| Crystal | Symmetry | Case | Theory | Result |
|---|---|---|---|---|
| Rb7MnCr9Se3S15 | C2/c | (010) surface | an ML model of the study of adsorption in HSE06+D4 (starting from r2SCAN's structures) | HSE06-D4 adsorption energy of OH -0.40 eV |
| rhombohedral B3HgNbTi(11-20) slab | R3m, No. 160 | - | ML-RPBE | energy of nitrogen adsorption with the revised Perdew–Burke–Ernzerhof (RPBE) functional -1.41 eV |
| Al6Co2PdPt8 | P42/mmc | (102) surface | ML-RPBE | energy of nitrogen adsorption with the revised Perdew–Burke–Ernzerhof (RPBE) functional 0.16 eV |
| tetragonal MnRh2Ta(114) slab | I4/mmm, No. 139 | - | an ML model of the study of adsorption in HSE06 (starting from r2SCAN's structures) | S adsorption energy (HSE06) -2.57 eV |
| rhombohedral Cs2O12TiW3(0001) slab | R-3m, No. 166 | - | an ML model of the study of adsorption in HSE06+D4 (starting from r2SCAN's structures) | HSE06-D4 adsorption energy of NH3 -1.30 eV |
| trigonal NbNi14Si(0001) slab | P-3m1, No. 164 | - | ML-BEEF-vdW, on RPBE's structures | BEEF-vdW adsorption energy of OOH 3.24 eV |
| GeS2 | P21/c | (100) surface | an ML model of the study of adsorption in HSE06 (starting from r2SCAN+rVV10's structures) | E_ads of CO (HSE06) 0.01 eV |
| tetragonal Ge2Ni2Th(103) slab | I4/mmm, No. 139 | - | ML-RPBE | energy of nitrogen adsorption with the revised Perdew–Burke–Ernzerhof (RPBE) functional -0.54 eV |
| YAgSnSe3 | Cmcm | (010) surface | an ML model of the study of adsorption in HSE06+D4 (starting from r2SCAN's structures) | HSE06-D4 adsorption energy of HCOO -0.50 eV |
| monoclinic GaHf2Zn(10-1) slab | P21/m, No. 11 | - | an ML model of the study of adsorption in HSE06 (starting from r2SCAN's structures) | Cl adsorption energy (HSE06) -2.07 eV |
| rhombohedral AgPdY2(0001) slab | R3m, No. 160 | - | ML-RPBE | energy of hydrogen adsorption with the revised Perdew–Burke–Ernzerhof (RPBE) functional -0.63 eV |
| orthorhombic BaCa3SiSn(230) slab | Pmn21, No. 31 | - | ML-r²SCAN | hydrogen adsorption energy calculated with the r²SCAN functional -0.60 eV |
| YCuZn2 | Cmcm | (010) surface | ML-RPBE | energy of hydrogen adsorption with the revised Perdew–Burke–Ernzerhof (RPBE) functional -0.37 eV |
| monoclinic Nb4Ni4P4Y3(100) slab | Pc, No. 7 | - | ML-r²SCAN | E_ads of OH (r2SCAN) -2.29 eV |
| monoclinic AgFeIn2MgO8V(241) slab | C2/m, No. 12 | - | ML-RPBE | E_ads of OH (RPBE) -0.21 eV |
| triclinic Au12C21Cr28Sn2(001) slab | P-1, No. 2 | - | an ML model of the study of adsorption in HSE06+D4 (starting from r2SCAN's structures) | E_ads(Cl) from HSE06+D4 -0.46 eV |
| Y2Hf2C3 | R-3m | (10-17) surface | ML-RPBE | energy of nitrogen adsorption with the revised Perdew–Burke–Ernzerhof (RPBE) functional -2.21 eV |
| AgAuGeAs | R-3m | (0001) surface | an ML model of the study of adsorption in HSE06+D4 (starting from r2SCAN's structures) | E_ads(Cl) from HSE06+D4 -0.32 eV |
| tetragonal MnMo5(100) slab | P4/mmm, No. 123 | - | an ML model of the study of adsorption in HSE06 (starting from r2SCAN's structures) | E_ads of CO (HSE06) -2.36 eV |
| tetragonal CoIn4Zn(101) slab | P4/mmm, No. 123 | - | ML-RPBE | energy of oxygen adsorption with the revised Perdew–Burke–Ernzerhof (RPBE) functional 0.41 eV |
| orthorhombic B2Zr(210) slab | Pnma, No. 62 | - | an ML model of the study of adsorption in HSE06+D4 (starting from r2SCAN's structures) | E_ads(H) from HSE06+D4 -1.06 eV |
| orthorhombic GaMg3Pa3(100) slab | Cmmm, No. 65 | - | ML-RPBE | energy of oxygen adsorption with the revised Perdew–Burke–Ernzerhof (RPBE) functional -2.62 eV |
| orthorhombic Al2Sb6Sr5(111) slab | Pbam, No. 55 | - | ML-RPBE | energy of hydrogen adsorption with the revised Perdew–Burke–Ernzerhof (RPBE) functional -0.27 eV |
| Pd2AsO6 | P42/mnm | (001) surface | an ML model of the study of adsorption in HSE06 (starting from r2SCAN's structures) | E_ads of OH (HSE06) 1.22 eV |